Estimated by a model fitted to DFT

half-Heusler DyNiSb(110) covered by hexagonal Ti₃Se₄(101̄0); ML-predicted r²SCAN+rVV10 (remark: this method failed a lab check: work of separation); work of separation per unit area: 1.35 J/m^2
orthorhombic Pd₃S(001) covered by hexagonal Zr(0001); ML-predicted r²SCAN+rVV10; work of separation per unit area: 4.07 J/m^2
Pmmn Cu3Sn(100) on Ibam SiS2(100); ML-predicted r²SCAN+rVV10 (remark: this method failed a lab check: work of separation); work of separation per unit area: 0.23 J/m^2
orthorhombic YGe(111) covered by cubic Ca(110); ML-predicted r²SCAN+rVV10; work of separation per unit area: 1.49 J/m^2
rhombohedral LaAlO₃(0001) covered by rhombohedral Pt₂Te₃(0001); ML-predicted r²SCAN+rVV10 (remark: this method failed a lab check: work of separation); work of separation per unit area: 0.32 J/m^2
Immm Nb3B4(001) on P4/mmm FeNi(001); ML-predicted r²SCAN+rVV10; work of separation per unit area: 4.25 J/m^2
Td-TaIrTe₄(001) covered by rhombohedral Sb(011̄5); ML-predicted r²SCAN+rVV10; work of separation per unit area: 0.26 J/m^2
orthorhombic BaTiO₃(100) covered by A15 Cr₃Si(100); ML-predicted r²SCAN+rVV10 (remark: this method failed a lab check: work of separation); work of separation per unit area: 2.19 J/m^2
orthorhombic ZrSi(001) covered by orthorhombic Pt₃Ge₂(001); ML-predicted r²SCAN+rVV10; work of separation per unit area: 2.67 J/m^2
rhombohedral RbHoS₂(101̄1) covered by orthorhombic AlGaN₂(010) [wurtzite (10-10)]; ML-predicted r²SCAN+rVV10; work of separation per unit area: 0.72 J/m^2
Pbca ZnSb(001) on P21/c Ba2Bi2O5(100); ML-predicted r²SCAN+rVV10; work of separation per unit area: 0.82 J/m^2
Ni(111) on Al2SiO5(001) (andalusite structure); ML-predicted r²SCAN+rVV10 (remark: this method failed a lab check: a work of adhesion's change between two substrates); interface separation energy: 1.08 J/m^2